Task: estimate the ML-r²SCAN result for ZrIr3 on GaAs(110).
Answer: interface energy 0.62 J/m²